formula, space group, functional, interband ε_2 at 3 eV
TiCo2Zn, "Fm-3m, No. 225", ML-r²SCAN, 22.1